| Compound | Symmetry | Theory | Electron band mass [m_0] |
|---|---|---|---|
| Fe<sub>3</sub>O<sub>4</sub>F | #9 | ML-r²SCAN | 7.9 |
| Mn(AsH4)2 | I41/acd | ML-r²SCAN | 1.14 |
| KPr(CO<sub>3</sub>)<sub>2</sub> | #15 | ML-r²SCAN | 1.55 |
| La<sub>2</sub>Sb<sub>2</sub>O<sub>7</sub> | #42 | ML-r²SCAN | 0.89 |
| RbLuGeSe4 | C2/c | ML-r2SCAN+rVV10 | 0.73 |
| Ag<sub>2</sub>Cr<sub>2</sub>O<sub>7</sub> | #12 | ML-r²SCAN | 2.13 |
| Ba<sub>3</sub>U<sub>2</sub>P<sub>2</sub>O<sub>5</sub> | #139 | ML-r²SCAN | 2.51 |
| Ge<sub>9</sub>H<sub>11</sub>I<sub>2</sub>TiO<sub>2</sub> | #2 | ML-r2SCAN+rVV10 | 2.07 |